Machine-learning estimates, not calculations

The F_i-Se_Si complex in diamond cubic elemental silicon was studied in ML-estimated hybrid DFT (HSE06), where its complex binding energy (energy cost of separating the pair) for (Se_Si–F_i)^{0} formed from Se_Si^{1+} + F_i^{1-} equals 1.09 eV.
Within surrogate hybrid DFT (HSE06), the Sn_B-In_B complex in h-boron nitride is found to have a complex binding energy (energy cost of separating the pair) for (In_B–Sn_B)^{1+} formed from In_B^{0} + Sn_B^{1+} of -0.08 eV.
The Mn_i-As_Si complex in zinc-blende Si0.5Ge0.5 (compositionally ordered alloy) was studied in estimated hybrid DFT (HSE06), where its complex binding energy (energy cost of separating the pair) for (As_Si–Mn_i)^{2+} formed from As_Si^{1+} + Mn_i^{1+} equals -0.23 eV.
Within ML-estimated hybrid DFT (HSE06), C on Si's site next to Zr on C's site in 3C-SiC [F-43m] is found to have a complex binding energy (energy cost of separating the pair) for EF = Ev + Eg/2 of 2.39 eV.
The Fe_i-Cd_Al complex in rhombohedral lanthanum aluminium oxide [R-3c, rhombohedral] was studied in ML-predicted hybrid DFT (HSE06), where its complex binding energy (energy cost of separating the pair) for (Cd_Al–Fe_i)^{3+} formed from Cd_Al^{0} + Fe_i^{3+} equals 0.8 eV.
Within surrogate hybrid DFT (HSE06), the F_i-P_F complex in CaF2 (calcium difluoride) [Fm-3m, cubic] is found to have a complex binding energy (energy cost of separating the pair) for (P_F–F_i)^{1-} formed from P_F^{0} + F_i^{1-} of 1.37 eV.
The W_Hf-Sc_Hf complex in HfO2 (hafnium(IV) oxide) [Pca21, orthorhombic] was studied in surrogate hybrid DFT (HSE06), where its complex binding energy (energy cost of separating the pair) for (Sc_Hf–W_Hf)^{0} formed from Sc_Hf^{1-} + W_Hf^{1+} equals 0.28 eV.
Sc on Cu's site next to interstitial N in Cu2O [Pn-3m] was studied in ML-hybrid DFT (HSE06), where its complex binding energy (energy cost of separating the pair) for neutral defects equals 1.53 eV.
The Ca_Zr-C_Zr complex in baddeleyite (zirconium(IV) oxide) was studied in ML-estimated hybrid DFT (HSE06), where its complex binding energy (energy cost of separating the pair) for (C_Zr–Ca_Zr)^{1+} formed from C_Zr^{1+} + Ca_Zr^{0} equals 1.42 eV.
The W_Al-Si_Al complex in w-aluminium nitride was studied in ML-estimated hybrid DFT (HSE06), where its complex binding energy (energy cost of separating the pair) for (Si_Al–W_Al)^{2-} formed from Si_Al^{1+} + W_Al^{2-} + e⁻ equals 1.36 eV.
Within estimated hybrid DFT (HSE06), the N_i-Br_O complex in rutile tin(IV) oxide is found to have a complex binding energy (energy cost of separating the pair) for (Br_O–N_i)^{4+} formed from Br_O^{1+} + N_i^{3+} of -1.2 eV.
Within ML-estimated hybrid DFT (HSE06), the Fe_i-C_i complex in quartz-type germanium(IV) oxide is found to have a complex binding energy (energy cost of separating the pair) for EF = Ev + Eg/2 of 0.07 eV.
The Na_B-Mg_B complex in zinc-blende boron monoarsenide was studied in ML-hybrid DFT (HSE06), where its complex binding energy (energy cost of separating the pair) for (Mg_B–Na_B)^{1-} formed from Mg_B^{1-} + Na_B^{0} equals 0.54 eV.
Within surrogate hybrid DFT (HSE06), Fe on Si's site next to Zn on Si's site in beta-Si3N4 [P63/m] is found to have a complex binding energy (energy cost of separating the pair) for (Fe_Si–Zn_Si)^{4-} formed from Fe_Si^{2-} + Zn_Si^{2-} of -1.94 eV.
Within ML-hybrid DFT (HSE06), the Li_i-Fe_i complex in ordered Hf0.5Zr0.5O2 [Pc, monoclinic] (compositionally ordered alloy) is found to have a complex binding energy (energy cost of separating the pair) for EF = Ev + Eg/2 of -0.08 eV.
The Nb_Al-Li_Al complex in theta-aluminum(III) oxide was studied in estimated hybrid DFT (HSE06), where its complex binding energy (energy cost of separating the pair) for neutral defects equals 7.14 eV.
P on C's site next to interstitial F in C [Fd-3m] was studied in ML-predicted hybrid DFT (HSE06), where its complex binding energy (energy cost of separating the pair) for (P_C–F_i)^{0} formed from P_C^{1+} + F_i^{1-} equals 0.97 eV.
Within estimated hybrid DFT (HSE06), the O_i-Mn_i complex in 2H-tungsten(IV) selenide is found to have a complex binding energy (energy cost of separating the pair) for (Mn_i–O_i)^{3+} formed from Mn_i^{3+} + O_i^{0} of 0.41 eV.
The V_Y-Cl_O complex in C-type yttrium sesquioxide was studied in ML-hybrid DFT (HSE06), where its complex binding energy (energy cost of separating the pair) for (Cl_O–V_Y)^{1+} formed from Cl_O^{1+} + V_Y^{0} equals 2.22 eV.
The Ni_i-F_i complex in hexagonal lanthanum sesquioxide [P-3m1, trigonal] was studied in ML-predicted hybrid DFT (HSE06), where its complex binding energy (energy cost of separating the pair) for (F_i–Ni_i)^{2-} formed from F_i^{1-} + Ni_i^{1-} equals 0.23 eV.
Within ML-hybrid DFT (HSE06), the V_Ga-C_P complex in zinc-blende gallium monophosphide is found to have a complex binding energy (energy cost of separating the pair) for neutral defects of 1.02 eV.
I on Te's site next to Li on Cd's site in zinc-blende CdTe [F-43m] was studied in ML-estimated hybrid DFT (HSE06), where its complex binding energy (energy cost of separating the pair) for p-type limit, EF = Ev equals 0.56 eV.
Within ML-estimated hybrid DFT (HSE06), the Na_i-Co_i complex in molybdenite (moly disulfide) [P63/mmc, hexagonal] is found to have a complex binding energy (energy cost of separating the pair) for neutral defects of 0.04 eV.
Within ML-estimated hybrid DFT (HSE06), the K_i-Ca_Be complex in bromellite (beryllium monoxide) is found to have a complex binding energy (energy cost of separating the pair) for (Ca_Be–K_i)^{3-} formed from Ca_Be^{2-} + K_i^{1-} of 0.81 eV.